Estimated by a model fitted to DFT

crystal	method	remark	work of separation [J m⁻²]
ZrN(100)/Ca2Sn(100) interface	ML-estimated r²SCAN+rVV10	this method failed a lab check: work of separation	1.06
Pm-3m PdCu3(100) on Pbcn FeAl3Si2(001)	ML-estimated r²SCAN+rVV10	-	3.8
TiS3(001)/MgTe2(100) interface	ML-estimated r²SCAN+rVV10	-	0.24
CoSi(100)/V8N(110) interface	ML-estimated r²SCAN+rVV10	-	4.58
In(101) on top of BiOCl(001) (matlockite structure)	ML-estimated r²SCAN+rVV10	this method failed a lab check: a work of adhesion's change between two substrates	0.35
Hf2Ge(112)/BaSiO3(001) interface	ML-estimated r²SCAN+rVV10	this method failed a lab check: work of separation	1.7
Al(100)/Cu(111) interface	ML-estimated r²SCAN+rVV10	-	3.05
TaN(10-10) (P-6m2)/AgAlO2(10-10) interface	ML-estimated r²SCAN+rVV10	this method failed a lab check: work of separation	1.15
Ni3Si(110)/AlPO4(10-10) interface	ML-estimated r²SCAN+rVV10	this method failed a lab check: work of separation	0.93
Fm-3m Ag(110) on F-43m LiZnN(110)	ML-estimated r²SCAN+rVV10	this method failed a lab check: work of separation	1.38
Fe(110)/WSe2(0001) interface	ML-estimated r²SCAN+rVV10	this method failed a lab check: work of separation	1.05
Mo5Si3(110)/Nb5Si3(100) interface	ML-estimated r²SCAN+rVV10	-	4.07
MoGe2(101)/TiNiSn(110) interface	ML-estimated r²SCAN+rVV10	this method failed a lab check: work of separation	2.84
MoP(10-10)/cubic C(110) interface	ML-estimated r²SCAN+rVV10	this method failed a lab check: work of separation	2.95
Co2Si(001)/ZrPtGe(101) interface	ML-estimated r²SCAN+rVV10	-	3.55
Ta(110)/MnGa(001) interface	ML-estimated r²SCAN+rVV10	-	4.72